Machine-learning estimates, not calculations

crystal  symmetry  system  functional  result
GaN  -  C–F complex (C_N–F_N)  ML-predicted HSE06  E_bind (Fermi level in the middle of the gap, energy released on pairing) 1.12 eV
HfO2  Pca21  vacancy of Hf next to a vacancy of Hf  estimated HSE06  E_bind (V_Hf^2- + V_Hf^2- → (V_Hf–V_Hf)^4-, energy released on pairing) 0.9 eV
ordered Hf0.5Zr0.5O2  Pc, no. 7  Ga–Zn complex (Ga_O–Zn_Zr), alloy with ordered site occupancy  ML-HSE06  E_bind (Ga_O^- + Zn_Zr^2- → (Ga_O–Zn_Zr)^3-, energy released on pairing) 0.65 eV
GaP  -  Li–vacancy complex (Li_Ga–V_Ga)  ML-predicted HSE06  E_bind (neutral defects, energy released on pairing) 1.35 eV
α-quartz GeO2  P3_121, no. 152  Ca–N complex (Ca_Ge–N_i)  ML-predicted HSE06  E_bind (neutral defects, energy released on pairing) 3.37 eV
θ-Al2O3  -  B–Be complex (B_Al–Be_Al)  estimated HSE06  E_bind (B_Al^+ + Be_Al^+ → (B_Al–Be_Al)^2+, energy released on pairing) -0.04 eV
CdTe  -  Mn–Mn complex (Mn_i–Mn_i)  ML-predicted HSE06  E_bind (Fermi level in the middle of the gap, energy released on pairing) 0.23 eV
AlN  -  C–In complex (C_N–In_Al)  ML-HSE06  E_bind (neutral defects, energy released on pairing) 0.36 eV
diamond cubic Si  Fd-3m  S on Si's site next to interstitial Fe  ML-estimated HSE06  E_bind (neutral defects, energy released on pairing) 0.96 eV
BN  F-43m, no. 216  Al–Cl complex (Al_B–Cl_N)  ML-predicted HSE06  E_bind (Fermi level at the valence band maximum, energy released on pairing) -0.06 eV
α-quartz SiO2  P3221  I on O's site next to I on O's site  surrogate HSE06  E_bind (I_O^0 + I_O^0 + e⁻ → (I_O–I_O)^-, energy released on pairing) 0.91 eV
zircon-type ZrSiO4  -  Sc–Cr complex (Sc_Si–Cr_i)  estimated HSE06  E_bind (Sc_Si^- + Cr_i^2+ → (Sc_Si–Cr_i)^+, energy released on pairing) 1.19 eV
ZnO  -  vacancy–Li complex (V_O–Li_i)  ML-estimated HSE06  E_bind (Fermi level at the conduction band minimum, energy released on pairing) 0.1 eV
Ge  -  Mg–F complex (Mg_Ge–F_i)  ML-HSE06  E_bind (Mg_Ge^2- + F_i^+ → (Mg_Ge–F_i)^-, energy released on pairing) 1.31 eV
2H-MoS2  P63/mmc  As on Mo's site next to Cl on S's site  ML-estimated HSE06  E_bind (Fermi level at the conduction band minimum, energy released on pairing) 0.49 eV
cubic BAs  -  Na–Y complex (Na_B–Y_B)  ML-predicted HSE06  E_bind (Fermi level at the conduction band minimum, energy released on pairing) 0.33 eV
β-Ga2O3  C2/m  As on O's site next to I on O's site  surrogate HSE06  E_bind (As_O^- + I_O^+ → (As_O–I_O)^0, energy released on pairing) 0.6 eV
ceria (CeO2)  Fm-3m, no. 225  Sr–Y complex (Sr_Ce–Y_Ce)  surrogate HSE06  E_bind (Sr_Ce^0 + Y_Ce^- → (Sr_Ce–Y_Ce)^-, energy released on pairing) 0.68 eV
baddeleyite (ZrO2)  -  Ba–W complex (Ba_Zr–W_Zr)  ML-predicted HSE06  E_bind (Ba_Zr^+ + W_Zr^2+ → (Ba_Zr–W_Zr)^3+, energy released on pairing) -0.17 eV
MgO  -  Al–C complex (Al_Mg–C_Mg)  surrogate HSE06  E_bind (Al_Mg^+ + C_Mg^2+ → (Al_Mg–C_Mg)^3+, energy released on pairing) -0.15 eV
bixbyite Sc2O3  -  Ga–Sc complex (Ga_Sc–Sc_O)  ML-predicted HSE06  E_bind (neutral defects, energy released on pairing) 1.84 eV
zinc-blende GaAs  F-43m  Cl on As's site next to interstitial F  estimated HSE06  E_bind (Cl_As^2+ + F_i^- → (Cl_As–F_i)^+, energy released on pairing) 1.15 eV
InGaZnO4  P2/m  Li on Ga's site next to Ta on Ga's site, an ordered alloy  estimated HSE06  E_bind (Fermi level at the valence band maximum, energy released on pairing) 0.12 eV
CaF2  Fm-3m, no. 225  Ge–O complex (Ge_Ca–O_F)  ML-estimated HSE06  E_bind (neutral defects, energy released on pairing) 1.84 eV
zinc-blende SiGe  F-43m  Au on Si's site next to interstitial O, an ordered alloy  estimated HSE06  E_bind (neutral defects, energy released on pairing) 0.32 eV
2H-WSe2  -  Sc–vacancy complex (Sc_W–V_W)  surrogate HSE06  E_bind (neutral defects, energy released on pairing) 1.62 eV
AlAs  -  C–Ta complex (C_Al–Ta_Al)  ML-HSE06  E_bind (C_Al^0 + Ta_Al^0 → (C_Al–Ta_Al)^0, energy released on pairing) 0.66 eV
cubic Y2O3  Ia-3, no. 206  C–H complex (C_i–H_i)  ML-predicted HSE06  E_bind (C_i^2+ + H_i^+ → (C_i–H_i)^3+, energy released on pairing) 0.28 eV
beta-Si3N4  P63/m  C on N's site next to Mg on Si's site  surrogate HSE06  E_bind (C_N^+ + Mg_Si^- → (C_N–Mg_Si)^0, energy released on pairing) 1.28 eV
hexagonal La2O3  P-3m1, no. 164  As–Zr complex (As_La–Zr_La)  ML-predicted HSE06  E_bind (As_La^4- + Zr_La^+ → (As_La–Zr_La)^3-, energy released on pairing) 0.89 eV
sinoite (Si2N2O)  -  P–W complex (P_Si–W_Si)  ML-predicted HSE06  E_bind (P_Si^+ + W_Si^0 → (P_Si–W_Si)^+, energy released on pairing) 0.39 eV
C  Fd-3m, no. 227  N–N complex (N_C–N_i)  ML-HSE06  E_bind (Fermi level in the middle of the gap, energy released on pairing) 3.45 eV